Estimated by a model fitted to DFT

We ran surrogate HSE06 on a Mn interstitial defect complexed with a vanadium interstitial defect in diamond cubic Si and found that its binding energy Eb (neutral defects, positive if bound) is 1.29 eV.
When a substitutional Ti impurity at the Hf site complexed with a substitutional W impurity at the Hf site in baddeleyite-type HfO₂ is calculated with ML-estimated HSE06, the binding energy Eb (neutral defects, positive if bound) is 0.12 eV.
When C on O's site next to Nb on Al's site in alpha-Al2O3 [R-3c] is calculated with ML-estimated HSE06, the binding energy Eb ((C_O–Nb_Al)[5+] from C_O[3+] + Nb_Al[2+], positive if bound) is -1.56 eV.